amorphous Si52Al25Hf23 oxynitride with 50% N
functional: ML-r²SCAN with HSE06's shift
remark: a learned potential made the glass; this method failed a lab check
predicted Tauc bandgap Eg: 4.15 eV

glassy Ge₀.₁₉As₀.₅₁P₀.₃
functional: ML-r²SCAN with HSE06's shift
remark: a learned potential made the glass; this method failed a lab check
predicted Tauc bandgap Eg: 0.91 eV

glassy Ti₀.₆₃Si₀.₃₇O₂
functional: ML-r²SCAN with HSE06's shift
remark: a learned potential made the glass; this method failed a lab check
predicted Tauc bandgap Eg: 4.34 eV

glassy Hf₀.₅₂La₀.₃₂Ta₀.₁₆O₁.₉₂
functional: ML-r²SCAN with HSE06's shift
remark: a learned potential made the glass; this method failed a lab check
predicted Tauc bandgap Eg: 5.19 eV

glassy Hf₀.₆₉Ta₀.₁₆Zr₀.₁₅O₂.₀₈
functional: ML-r²SCAN with HSE06's shift
remark: a learned potential made the glass; this method failed a lab check
predicted Tauc bandgap Eg: 5.01 eV

amorphous Al61Ir39 oxynitride with 37% N
functional: ML-r²SCAN with HSE06's shift
remark: a learned potential made the glass; this method failed a lab check
predicted Tauc bandgap Eg: 3.46 eV

glassy silicon aluminum lanthanum oxynitride (Al/(Si+Al+La) = 0.34, La/(Si+Al+La) = 0.14, N/(N+O) = 0.14)
functional: ML-r²SCAN with HSE06's shift
remark: a learned potential made the glass; this method failed a lab check
predicted Tauc bandgap Eg: 5.72 eV

glassy phosphorus yttrium oxynitride (Y/(P+Y) = 0.06, N/(N+O) = 0.66)
functional: ML-r²SCAN with HSE06's shift
remark: a learned potential made the glass; this method failed a lab check
predicted Tauc bandgap Eg: 4.96 eV

glassy aluminum lanthanum boron oxynitride (La/(Al+La+B) = 0.14, B/(Al+La+B) = 0.12, N/(N+O) = 0.38)
functional: ML-r²SCAN with HSE06's shift
remark: a learned potential made the glass; this method failed a lab check
predicted Tauc bandgap Eg: 4.68 eV

amorphous Nb35W35La22Si8 oxide
functional: ML-r²SCAN with HSE06's shift
remark: a learned potential made the glass; this method failed a lab check
predicted Tauc bandgap Eg: 4.30 eV

glassy Ta₀.₃₆Te₀.₂₅Si₀.₂₁Ti₀.₁₈O₂.₁₈
functional: ML-r²SCAN with HSE06's shift
remark: a learned potential made the glass; this method failed a lab check
predicted Tauc bandgap Eg: 4.13 eV

glassy Zr₀.₄₃Si₀.₃₈Ta₀.₁₉O₂.₀₉₅
functional: ML-r²SCAN with HSE06's shift
remark: a learned potential made the glass; this method failed a lab check
predicted Tauc bandgap Eg: 5.19 eV

glassy La₀.₇₄B₀.₂₆O₁.₅
functional: ML-r²SCAN with HSE06's shift
remark: a learned potential made the glass; this method failed a lab check
predicted Tauc bandgap Eg: 5.33 eV

amorphous Ta66In34 oxide
functional: ML-r²SCAN with HSE06's shift
remark: a learned potential made the glass; this method failed a lab check
predicted Tauc bandgap Eg: 4.50 eV

amorphous B77Si23 oxide
functional: ML-r²SCAN with HSE06's shift
remark: a learned potential made the glass; this method failed a lab check
predicted Tauc bandgap Eg: 8.06 eV

glassy Nb₀.₅₂Ti₀.₃₁W₀.₁₂Al₀.₀₅O₂.₃₅₅
functional: ML-r²SCAN with HSE06's shift
remark: a learned potential made the glass; this method failed a lab check
predicted Tauc bandgap Eg: 4.07 eV

glassy La₀.₆₂Zr₀.₃₈O₁.₆₉
functional: ML-r²SCAN with HSE06's shift
remark: a learned potential made the glass; this method failed a lab check
predicted Tauc bandgap Eg: 5.17 eV

glassy Sn–Se–S (10 at.% Sn, 50 at.% Se and 40 at.% S)
functional: ML-r²SCAN with HSE06's shift
remark: a learned potential made the glass; this method failed a lab check
predicted Tauc bandgap Eg: 1.59 eV

amorphous Se80W12Nb8 oxide
functional: ML-r²SCAN with HSE06's shift
remark: a learned potential made the glass; this method failed a lab check
predicted Tauc bandgap Eg: 3.98 eV

glassy Ca₀.₉₆Si₀.₀₄O₁.₀₄
functional: ML-r²SCAN with HSE06's shift
remark: a learned potential made the glass; this method failed a lab check
predicted Tauc bandgap Eg: 4.36 eV

amorphous Si68Al17Fe15 oxide
functional: ML-r²SCAN with HSE06's shift
remark: a learned potential made the glass; this method failed a lab check
predicted Tauc bandgap Eg: 4.88 eV

glassy Si₀.₅₄Ge₀.₃₇La₀.₀₉O₁.₉₅₅
functional: ML-r²SCAN with HSE06's shift
remark: a learned potential made the glass; this method failed a lab check
predicted Tauc bandgap Eg: 5.74 eV

glassy Ge₀.₁₆Sb₀.₀₅Te₀.₂₄Se₀.₅₅
functional: ML-r²SCAN with HSE06's shift
remark: a learned potential made the glass; this method failed a lab check
predicted Tauc bandgap Eg: 1.18 eV

glassy Al₀.₄Sr₀.₂₁Hf₀.₂Y₀.₁₉O₁.₄₉₅
functional: ML-r²SCAN with HSE06's shift
remark: a learned potential made the glass; this method failed a lab check
predicted Tauc bandgap Eg: 5.60 eV